# Properties predicted by machine learning for possibly hypothetical materials

[an ML model of the study of a defect (r2SCAN, against HSE06's band edges)] In6MoO12 in R-3, No. 148, Rh-for-In substitution (remark: further charges may be stable): defect formation energy at mid-gap under the most favorable growth conditions = 0.45 eV
[ML-r2SCAN+rVV10] bcc Cr(100)/trigonal Ni2In3(10-10) interface, fit 3 (remark: this method failed a lab check): separation work = 2.62 J m-2
[an ML model of a dielectric-dependent hybrid + spin-orbit coupling] β-Al0.25In0.5Ga1.25O3/β-Ga2O3 heterostructure, coherently strained to (010)-oriented β-Al0.5In0.5GaO3 (remark: this method failed a lab check): E_c(second layer) - E_c(first layer) = 0.17 eV
[ML-r²SCAN] amorphous Si87Mg13 oxynitride with 23% N (remark: a learned potential made the glass): static dielectric constant ε_0 = 5.64
[ML-r²SCAN] amorphous Si74Ti14Ta12 oxynitride with 18% N (remark: a learned potential made the glass): formation energy = -2.53 eV/atom
[ML-r2SCAN+rVV10 with HSE06 band edges] face-centered cubic Pb(100)/hexagonal InGaO3(11-20), fit 2 (remark: this method failed a lab check): Schottky barrier to the conduction band = 0.16 eV
[ML-r²SCAN] MgO6UV in P212121, No. 19: optical dielectric constant calculated with r2SCAN = 5.16
[ML-r²SCAN] TbSiBi2O5F in C2/m, (100) surface, from the bulk band edges (remark: 4f levels left out): IP = 4.81 eV
[ML-r²SCAN] a-SiO2/a-HfO2 heterostructure with a ternary oxide interlayer of 50 cation% La and 50 cation% Cs at a cation sheet density of 3.6×10¹⁴ cm⁻² (remark: a learned potential made the glass; this method failed a lab check; the HfO2 is largely crystalline): gate threshold voltage shift = -1.345 V
[ML-r2SCAN+rVV10] amorphous La58Al15Zr15Sc12 oxide (remark: a learned potential made the glass): formation energy = -3.67 eV/atom
[ML-r2SCAN+rVV10 with HSE06 band edges] orthorhombic Ta5B6(010)/ReO3-type ScF3(100) (remark: this method failed a lab check): Schottky barrier to the conduction band = 2.27 eV
[ML-r²SCAN] C2Cs7O2Zr6 in Pmmm, No. 47: intrinsic resistivity at 300 K = 65 micro-ohm cm